Provenance: each value below was estimated by a machine-learned model emulating the named method, and none was calculated or measured. Some random noise has been added.

Estimated HSE06 | a Cu–O defect pair (Cu_Si–O_Ge) in zinc-blende Si0.5Ge0.5 (F-43m, ordered alloy structure) | pair binding energy (neutral pair from neutral constituents, energy released on pairing) | 1.53 eV
This section concerns a pair made of nitrogen in an interstitial position and a substitutional platinum dopant in diamond cubic silicon, whose pair binding energy (neutral pair from neutral constituents, isolated defects minus complex) in estimated HSE06 is about 1.0 eV.
Estimated work of adhesion (energy per area to part the interface into relaxed surfaces, leaving the impurity where the energy is lower) for a layer of W(110) on a substrate of B-terminated ScB2(11-21) with an amount of C equivalent to 0.17 ML sandwiched between them (remark: this method has passed no lab check, and failed one on pairs that react) (estimated r2SCAN+rVV10): 4.9 J m-2.
Estimated r²SCAN work of separation after relaxation for TiN(001) in contact with MgTiO3(10-14) across an interface containing 0.12 ML of C (remark: not checked against measurements): 0.7 J m-2.
Here the binding energy (positive if they attract) (between neutral defects) for Ag on Si's site next to vanadium on Ge's site in zinc-blende SiGe (F-43m, an ordered alloy) is given by estimated HSE06 as 1.5 eV.
For interstitial Au next to interstitial Au in zinc-blende SiGe (F-43m, an ordered alloy), the estimated HSE06 binding energy (positive if they attract) (between neutral defects) is about 1.5 eV.
